Machine-learning estimates, not calculations

Within ML-predicted r2SCAN+rVV10, the P-3m1 BaMg2Bi2(10-11)/P-3m1 Tm2O2S(01-11) interface is found to have an interface separation energy of 0.73 J/m^2.
P63/mmc NiSb(10-10) on Pna21 CdP2(110) was studied in ML-predicted r2SCAN+rVV10 (remark: this method failed a lab check: work of separation), where its interface separation energy equals 1.07 J/m^2.